Neural-network predictions for known or invented materials (not calculations).

We ran ML-r2SCAN meta-GGA on the (11-1) surface of CaPtZn11 (C2/m) and found that its work function is 3.90 eV. When tetragonal CdMnIn$_4$S$_8$ (P$\bar{4}$) is calculated with ML-r2SCAN+rVV10, the hole mass is 3.4 m_e. We ran ML-r2SCAN with HSE06 band edges on F on S's site in IrSiS (P21/c) (in the growth that favours it most) (remark: further charges may be stable) and found that its formation energy with Fermi level in mid gap is 2.33 eV. When Bi3Pt on amorphous ZrO2 is calculated with ML-r2SCAN meta-GGA (remark: a learned potential made the glass; this method failed a lab check), the effective work function is 4.32 eV.